The following values are all machine-learning estimates of the named functional's results, rather than calculations or measurements. Some random noise has been added.

For reference, the ML-r2SCAN relaxed separation work (lower of the values for leaving the impurity on the film or on the substrate) for the Pb(111)/Ti-ended 211 MAX-type Ti2AlC(0001) boundary decorated with S at a dose of 4.1e14 cm^-2 (remark: not checked against measurements) is about 0.7 J/m2.
Here the film-substrate work of separation (including relaxation, with the impurity remaining on the surface where it is more stable) for Ni(001) in contact with rock salt-type TaN(001) across an interface containing 10.4 atoms/nm² of Cl (remark: not checked against measurements) is given by ML-r2SCAN as 0.6 J/m2.
The relaxed interfacial work of separation obtained with ML-r2SCAN for CuAl2-type Ta2B(101) coated with Au(001), with 3.1e14 atoms/cm² of S at the boundary (remark: not checked against measurements) is 1.8 J/m².
The ML-r2SCAN+rVV10 functional places the relaxed work of separation (cost per unit area of detaching the film, with the impurity on the more favourable face) for an overlayer of Ru(0001) on Ga-ended 211 MAX-type Ti2GaC(0001) with 8.8 atoms of Cl per square nanometre at the buried interface (remark: this method has passed no lab check, and failed one on pairs that react) at 0.7 J/m2.
